Estimates for ideal, clean interfaces

ML-estimated r2SCAN+rVV10 run on Fm-3m Co(110) on I4/mcm Mo5Ge3(110) finished: work of separation (WoS) = 4.53 J/m²
ML-estimated r2SCAN+rVV10 run on YGe3(010) on SrHfO3(010) (remark: this method failed a lab check: work of separation) finished: work of separation (WoS) = 2.42 J/m²
ML-estimated r2SCAN+rVV10 run on Sb2Te2Se(0001) on RbN3(100) finished: work of separation (WoS) = 0.24 J/m²
ML-estimated r2SCAN+rVV10 run on RbSmO2(10-14) on YTaO4(010) finished: work of separation (WoS) = 0.97 J/m²
ML-estimated r2SCAN+rVV10 run on V3Si(100) on monoclinic Ga2O3(100) (remark: this method failed a lab check: work of separation) finished: work of separation (WoS) = 1.4 J/m²
ML-estimated r2SCAN+rVV10 run on Ti3AlN(110) on SnO2(100) (remark: this method failed a lab check: work of separation) finished: work of separation (WoS) = 4.74 J/m²
ML-estimated r2SCAN+rVV10 run on InBr(010) on TlBiTe2(10-14) finished: work of separation (WoS) = 0.39 J/m²
ML-estimated r2SCAN+rVV10 run on La2TiO5(001) on perovskite CaSnO3(001) finished: work of separation (WoS) = 1.81 J/m²
ML-estimated r2SCAN+rVV10 run on V(110) on VC(001) (rock salt type) (remark: this method has passed no lab check, and failed one on pairs that react) finished: interfacial cleavage energy = 4.83 J/m²
ML-estimated r2SCAN+rVV10 run on Fm-3m YP(100) on P6/mmm SrPd5(0001) finished: work of separation (WoS) = 2.53 J/m²
ML-estimated r2SCAN+rVV10 run on NbTe4(100) on Na2O(110) (remark: this method failed a lab check: work of separation) finished: work of separation (WoS) = 0.55 J/m²
ML-estimated r2SCAN+rVV10 run on RbLuS2(0001) on KBr(100) finished: work of separation (WoS) = 0.13 J/m²
ML-estimated r2SCAN+rVV10 run on Pm-3m VRh3(110) on P-6m2 NbN(10-10) finished: work of separation (WoS) = 3.28 J/m²
ML-estimated r2SCAN+rVV10 run on cubic La(111) on Sr2Si(010) (remark: this method failed a lab check: work of separation) finished: work of separation (WoS) = 1.39 J/m²
ML-estimated r2SCAN+rVV10 run on Ni2Si(001) on NiSi2(111) finished: work of separation (WoS) = 2.88 J/m²
ML-estimated r2SCAN+rVV10 run on Pnma IrSi(011) on Pnnm FeP2(001) (remark: this method failed a lab check: work of separation) finished: work of separation (WoS) = 2.92 J/m²